Estimated by a model fitted to DFT

Task: estimate the ML-HSE result for a substitutional Na impurity at the Zn site paired with a substitutional Zr impurity at the Zn site in ZnTe (zinc telluride) (F-43m) (remark: shallow levels aren't counted).
Answer: transition level below conduction band (+1/-1) 0.66 eV

Task: estimate the estimated HSE result for a substitutional W impurity at the Hf site paired with a vacant Hf site in HfO₂ (hafnia) (Pca2₁) (remark: shallow levels aren't counted).
Answer: transition level above valence band (-5/-8) 5.62 eV

Task: estimate the estimated HSE result for Auᵢ migration in zinc-blende cadmium telluride (q=+1).
Answer: migration barrier 0.47 eV

Task: estimate the surrogate HSE result for a substitutional Mg impurity at the Mo site paired with a substitutional Mg impurity at the Mo site in molybdenite (molybdenum disulphide) (P6₃/mmc) (remark: shallow levels aren't counted).
Answer: transition level above valence band (-2/-3) 0.98 eV

Task: estimate the surrogate HSE result for Ag on Hf's site next to In on Hf's site in HfZrO4 (Pc) (an ordered alloy) (remark: shallow levels aren't counted).
Answer: transition level below conduction band (-1/-2) 4.41 eV

Q: What does surrogate HSE give for a substitutional Be impurity at the Si site paired with a substitutional vanadium impurity at the Si site in 4H-silicon carbide (P6₃mc)?
A: The binding energy (positive if they attract) (Be_Si(-1) + vanadium_Si(0) → Be_Si–vanadium_Si(-1)) is 1.14 eV.

Task: estimate the ML-HSE result for interstitial Cl next to interstitial Cr in diamond cubic Si (Fd-3m) (remark: shallow levels aren't counted).
Answer: transition level above valence band (+2/+1) 0.28 eV

Task: estimate the ML-estimated HSE result for Ge on Si's site next to Y on Si's site in β-Si3N4 (P63/m).
Answer: binding energy (positive if they attract) (Ge_Si(0) + Y_Si(-1) → Ge_Si–Y_Si(-1)) -0.05 eV